* Sr3SeO6 (space group Cc), neutral Sr vacancy, Sr-rich: ML-DFT-r2SCAN E_f 8.7 eV
* PrBS3 (space group Pna21), neutral B vacancy, B-rich: ML-DFT-r2SCAN E_f 2.9 eV
* trigonal Nb₇C₃N₆ (space group P-31m), neutral N vacancy defect, in the nitrogen-rich limit: ML-DFT-r2SCAN E_f 1.4 eV
* triclinic BeSnAsP (space group P-1), neutral P vacancy defect, in the phosphorus-rich limit: ML-DFT-r2SCAN E_f 2.2 eV
* monoclinic Mo₅P₆ (space group Pm), neutral P vacancy defect, in the phosphorus-rich limit: ML-DFT-r2SCAN E_f 2.8 eV
* tetragonal MgCoRu (space group P4₁22), neutral Co vacancy defect, in the cobalt-rich limit: ML-DFT-r2SCAN E_f 1.3 eV
* tetragonal CsKNaBP₂ (space group P4/nmm), neutral Na vacancy defect, in the sodium-rich limit: ML-r2SCAN+rVV10 E_f 2.2 eV
* monoclinic CaFeF₅ (space group P2₁/c), neutral Fe vacancy defect, in the iron-rich limit: ML-r2SCAN+U E_f 11.6 eV
* hexagonal Ta₄PtCr₂ (space group P6₂22), neutral Cr vacancy defect, in the chromium-rich limit: ML-DFT-r2SCAN E_f 2.2 eV
* monoclinic Cu₂ZnSnTe₃S (space group Cm), neutral Te vacancy defect, in the tellurium-rich limit: ML-r2SCAN+rVV10 E_f 1.7 eV
* orthorhombic LuAlS₃ (space group Cmc2₁), neutral S vacancy defect, in the sulfur-rich limit: ML-HSE06+D3 E_f 4.2 eV
* hexagonal ScMn₆P₆ (space group P6/mmm), neutral P vacancy defect, in the phosphorus-rich limit: ML-DFT-r2SCAN E_f 2.3 eV
* Li5Mg2Fe5O12 (space group Cm), neutral O vacancy, O-rich: ML-r2SCAN+U E_f 4.1 eV
* MnMo2AsO8 (space group C2/c), neutral O vacancy, O-rich: ML-DFT-r2SCAN E_f 2.9 eV
* orthorhombic Li₅BiS₃N₂O₁₅ (space group Pnma), neutral O vacancy defect, in the oxygen-rich limit: ML-DFT-r2SCAN E_f 2.3 eV
* ZrSi2Se4 (space group P3m1), neutral Se vacancy, Se-rich: ML-r2SCAN+rVV10 E_f 2.8 eV